These calculated values have been blurred a little, so none is exact

With approximate HSE06, we obtain for Be on Al's site next to S on N's site in wurtzite AlN in P63mc a transition level above valence band (+1/0) of 0.14 eV.

With approximate HSE06, we obtain for Hf substituting for Zr next to one F atom in place of a host O atom in m-ZrO2 a E(+1/0) − E_VBM of 5.46 eV.

With approximate HSE06, we obtain for substitutional Mn on the Ga site and the F interstitial side by side in wurtzite GaN in P63mc (remark: Mn_Ga–F_i can rearrange into a lower defect) a E(0/-1) − E_VBM of 1.29 eV.